# Neural-network predictions for real and hypothetical materials

With ML-r²SCAN+rVV10 with HSE06 band edges, we obtain for the Co(10$\bar{1}$0)/monolayer SnO junction (remark: this method failed a lab check) an n-type barrier height of 1.8 eV.
Calculations on the RhTe$_2$/monolayer MoSi$_2$N$_4$ junction with ML-r²SCAN+rVV10 with HSE06 band edges (remark: this method failed a lab check) yield an n-type barrier height of 1.4 eV.
With ML-r²SCAN+rVV10 with HSE06 band edges, we obtain for the AuIn$_2$(111)/monolayer GaS junction (remark: this method failed a lab check) an n-type barrier height of 0.6 eV.
Calculations on the graphite/monolayer BiOI junction with ML-r²SCAN+rVV10 with HSE06 band edges (remark: this method failed a lab check) yield an n-type barrier height of -0.1 eV.